{"formula": "junction between YAl0.5In0.5O3 and CaHfO3, (001) orientation, at the in-plane lattice constant of LaAl0.75In0.25O3", "xc": "an ML model of a dielectric-dependent hybrid + spin-orbit coupling", "remark": "this method failed a lab check", "conduction band offset (CaHfO3 relative to YAl0.5In0.5O3) [eV]": 0.09}
{"formula": "Fe2IrB2", "sg": "P4/mbm", "case": "(310)-oriented surface", "xc": "ML-r2SCAN", "surface energy γ [J/m^2]": 2.31}